Within ML-r2SCAN, LaYbH2Ru (space group P63/mmc) is found to have a reflectance at a wavelength of 450 nm of 46 %.

Al₇Ca₃Zn₄ (space group C2/m, No. 12) was studied in ML-r2SCAN, where its largest intraband plasma frequency equals 5.0 eV.

Within ML-r²SCAN+rVV10, a-H₂₅Mn₇₅ (density 2.340 g/cm³) (remark: a learned potential made the glass; the potential biases the coordination) is found to have a mean coordination number ⟨r⟩ of 8.

Within ML-r2SCAN, V_{Ge}× in Al₃Ge₂MnSc₃ (space group P-62m, No. 189) (Ge-rich chemical potentials) is found to have a net moment change of 0.0 μB.

Within ML-r2SCAN, Ir₂MgMnO₆ (space group Cmmm, No. 65) is found to have a characteristic Debye temperature Θ of 424 K.

Rb2(BHg4)Hg2 (space group Pmc21) was studied in ML-r2SCAN, where its stiffness matrix element C11 equals 32 GPa.

Within ML-r²SCAN+rVV10 and r²SCAN, AlFe₃Se₄ (space group P6₃mc, No. 186) is found to have a dimensionless Fröhlich hole–phonon coupling constant of 0.9.

Within ML-r2SCAN, CdGeLu₃Rh₂₃ (space group P4/mmm, No. 123) is found to have a K of 215 GPa.